Rough figures, taken from calculations and perturbed at random

approximate HSE06 predicts that interstitially diffusing Ta [+5] in Sc2O3 in Ia-3 (bixbyite) (remark: r2SCAN's barrier changed by -0.33 eV from the smaller supercell to the larger, so it may not be converged in the cell's size) has a migration barrier (in all three dimensions) of 3.02 eV. approximate HSE06 gives Ga on Si's site next to vanadium (V, which isn't a vacancy) on Si's site in 4H-SiC in P63mc an association energy (positive means attraction) for (Ga_Si–vanadium_Si)[0] from Ga_Si[-1] + vanadium_Si[+1] of 0.85 eV. approximate HSE06 predicts that a B_N substitution next to Be in place of one B atom in hexagonal BN (remark: B_N–Be_B(+1) may not be converged; B_N(+1) may not be converged) has a defect-pair binding energy for B_N(+1) + Be_B(0) → B_N–Be_B(+1) of 3.39 eV. approximate HSE06 gives a single O interstitial with the La_Al substitutional defect as its nearest neighbour in α-Al2O3 a pair binding energy (La_Al(0) + O_i(-2) → La_Al–O_i(-2)) of 0.62 eV. approximate HSE06 gives the F_O-V_O complex in polar orthorhombic HfO2 a binding energy (attraction positive) for F_O(+1) + v_O(+1) → F_O–v_O(+2) of -0.3 eV. approximate HSE06 predicts that Mg occupying one Zr site with Nb occupying one Zr site as its nearest neighbour in monoclinic ZrO2 (remark: the host may rearrange around Mg_Zr–Nb_Zr(+1)) has a binding energy (positive if they attract) (Mg_Zr(0) + Nb_Zr(+1) → Mg_Zr–Nb_Zr(+1)) of -0.03 eV. approximate HSE06 predicts that F on O's site next to Hf on Y's site in bixbyite Y2O3 has a -1/-2 thermodynamic level (from VBM) of 5.7 eV. approximate r2SCAN gives Zn in interstitial configuration, q = 0 in HfSiO4 (zircon-type) an activation energy for migration (along [0 0 1]) of 0.54 eV. approximate HSE06 predicts that the first-neighbour pair formed by Na occupying one Ca site and a single Na atom replacing Ca in fluorite CaF2 has a binding energy (attraction positive) for Na_Ca(0) + Na_Ca(+1) → Na_Ca–Na_Ca(+1) of -0.13 eV. approximate HSE06 predicts that Si at a site normally held by Sb paired with the H interstitial at nearest-neighbour distance in zinc-blende GaSb has a charge-neutral pair binding energy of 1.91 eV. approximate HSE06 gives a V_Zn vacancy beside the Zn vacancy in cubic ZnSe (remark: v_Zn–v_Zn(0) can rearrange into a lower defect; the host may rearrange around v_Zn–v_Zn(0); v_Zn–v_Zn can rearrange into a lower defect) a binding energy (attraction positive) for v_Zn(0) + v_Zn(0) → v_Zn–v_Zn(0) of 1.8 eV. approximate HSE06 gives diffusing Pd interstitials [0] in MoS2 in P63/mmc (bulk 2H) a migration barrier (within the (0 0 1) plane) of 0.71 eV. approximate r2SCAN gives Br atom at an interstitial site in the +1 charge state in BeO in P63mc (wurtzite) a migration barrier (within the (0 0 1) plane) of 1.73 eV. approximate HSE06 gives Zn in place of one In atom next to interstitial H in bixbyite In2O3 a reaction energy gain for Zn_In(-1) + H_i(+1) → Zn_In–H_i(0) of 0.97 eV. approximate HSE06 gives N on O's site next to O on N's site in Si2N2O in Cmc21 a binding energy (positive if they attract) (N_O(-1) + O_N(-1) → N_O–O_N(-2)) of -0.27 eV. approximate HSE06 predicts that the Al_Si-V_Si pair in silicon has a pair binding energy at total charge +1 of 1.83 eV.